These calculated values have been blurred a little, so none is exact.

The entry for a Si–Ti defect pair (Si_Hf–Ti_Hf) in monoclinic hafnium oxide (P2₁/c, monoclinic) (remark: the host may rearrange around Si_Hf–Ti_Hf(+2)) records the approximate HSE06 binding energy (> 0 is attractive) for Fermi level at the host's own trapped hole's level as 0.32 eV.
Result for diffusion of O-site N via O vacancies in wurtzite beryllium oxide (singly negative) (remark: At the highest saddle the closed shell isn't the lowest electronic state), approximate HSE06 level, max. ETS over solute jumps: 4.87 eV.
Q: What is the approximate HSE06 (VASP, unrelaxed) impurity segregation energy from the bulk for Ga for Si in plane 3 (site 1, with 2 Ge and 2 Si as neighbours) at a contact of amorphous Ti0.50(Si,Ge)0.50 on Si0.5Ge0.5, wide sample 1? A: about -0.4 eV.
If approximate r²SCAN is used for a Cl–Hf defect pair (Cl_O–Hf_Al) in alpha-alumina, the resulting ΔE relative to the closest pair (lowest found, q = +2, d = 4.33 Å) is about -0.29 eV.
Approximate r²SCAN E_seg at the most stable site for the Sc impurity in HCP Co at T = 850 K: -0.37 eV.
According to approximate r²SCAN, the impurity energy in bulk germanium relative to bulk silicon for N in place of Ge or Si at the interface of Ge on Si(110) (1.59×10¹⁴ per cm²) (remark: another sort of site lies lower) equals 0.33 eV.
As for diffusion of Ag-site Zn via Ag vacancies in fcc silver, the vacancy formation energy with approximate r²SCAN comes out at about 0.17 eV.
